Formula & Symmetry & Case & Functional & Remark & Result \\
\hline
amorphous Bi70Mg23Si7 oxide & - & - & ML-r2SCAN+rVV10 & a learned potential made the glass & formation energy -1.74 eV/atom \\
tetragonal VCu$_3$Ag$_2$Pd$_2$Au$_2$ & P4mm, tetragonal & - & ML-r2SCAN & - & estimated band gap 0.00 eV \\
film of Sc$_3$In on GaAs(001) & - & - & ML-r2SCAN with HSE06 band edges & this method failed a lab check & electron barrier 0.27 eV \\
tetragonal Ra$_4$Hg$_2$CeCr & P4/mmm, tetragonal & - & ML-PBEsol & - & shear modulus 11.3 GPa \\
orthorhombic Al$_2$TiO$_5$ & Cmcm, orthorhombic & Ti-site Ta (TaTi) & ML-r2SCAN with HSE06 band edges & further charges may be stable & transition level above valence band (+1/0) 4.01 eV \\
monoclinic LaAl$_2$GaCu$_3$O$_9$ & P2$_1$/m, monoclinic & - & ML-r2SCAN+U & - & hole mass 5.4 m_e \\
P2/c NiWO4(120) on Pm-3n V3Sb(110), fit 2 & - & - & ML-r2SCAN+rVV10 & this method failed a lab check & work of separation 3.86 J/m² \\
tetragonal Al$_2$AsP & I-42d, tetragonal & - & ML-DD-RSH-CAM with spin-orbit coupling & - & estimated band gap 2.26 eV \\
a-Ta$_{0.35}$Nb$_{0.33}$Ti$_{0.32}$O$_{2.34}$ & - & - & ML-r2SCAN+rVV10 & a learned potential made the glass & density 5.45 g/cm³ \\
orthorhombic TeSeO$_4$ & Pmc2$_1$, orthorhombic & - & ML-r2SCAN & without LO-TO splitting & highest zone-center phonon frequency 847 cm⁻¹ \\
a-Al$_2$O$_3$ with a MoLa overlayer & - & - & ML-r2SCAN & a learned potential made the glass; this method failed a lab check & effective work function 3.36 eV \\
tetragonal CaMgSn$_2$O$_6$ & P-42m, tetragonal & - & ML-r2SCAN & - & bulk modulus 151 GPa \\
orthorhombic NbPd$_3$Zn$_2$ & Cmmm, orthorhombic & - & ML-r2SCAN & - & estimated band gap 0.00 eV \\
monoclinic YSc$_3$GaB$_3$O$_{12}$ & C2/m, monoclinic & - & ML-HSE06 & - & estimated band gap 5.98 eV \\
triclinic Ba$_2$LaZnGa$_3$Ni$_3$ & P1, triclinic & - & ML-r2SCAN & - & bulk modulus 52 GPa \\
tetragonal MgCdSn$_2$As$_4$ & I-4, tetragonal & Mg-site Li (LiMg) & ML-r2SCAN+rVV10 with HSE06 band edges & further charges may be stable & transition level above valence band (0/-1) 0.01 eV \\